Machine-learning estimates, not calculations

Compound, Theory, Remark, Work of separation [J/m²]
Sn(100)/Mn5Si3-type Ti5Si3(10−10) stack, surrogate r2SCAN+rVV10, "this method has passed no lab check, and failed one on pairs that react", 1.97
Pd(111) on a LaZn5(0001) substrate, surrogate r2SCAN+rVV10, -, 4.04
Nb(111) on a RbYS2(10-14) substrate, surrogate r2SCAN+rVV10, this method failed a lab check: work of separation, 1.31
Al(100) on a Pt(100) substrate, surrogate r2SCAN+rVV10, -, 6.13
YPt3(100) on a CuGaO2(01-12) substrate, surrogate r2SCAN+rVV10, this method failed a lab check: work of separation, 1.61
Pm-3m PaIr3(100) on Pnma SrHfO3(101), surrogate r2SCAN+rVV10, this method failed a lab check: work of separation, 2.83
Er(10-10) on a ScCl3(0001) substrate, surrogate r2SCAN+rVV10, this method failed a lab check: work of separation, 0.73
Sc(0001)/lithium niobate-type LiTaO3(10−10) stack, surrogate r2SCAN+rVV10, this method failed a lab check: a work of adhesion's change between two substrates, 2.29
Ta3B2(110) on an YCu5(11-21) substrate, surrogate r2SCAN+rVV10, -, 3.77
Ni3Sn4(20-1) on a TiSe(10-10) substrate, surrogate r2SCAN+rVV10, -, 1.58
CuPN2(110) on a CaSO4(010) substrate, surrogate r2SCAN+rVV10, -, 0.37
Pm-3m LuPd(110) on R-3m Ba3Nb2O8(01-12), surrogate r2SCAN+rVV10, this method failed a lab check: work of separation, 1.26